Estimates, from a fitted model

# ML-estimated bulk modulus K [GPa]; ML-estimated linear thermal expansion coefficient [10⁻⁶ K⁻¹]; ML-estimated energy of formation [eV/atom]
Ba0.6Sr0.4O 80, 15.2, -2.93
BaCr2Se4 55, 11.5, -1.17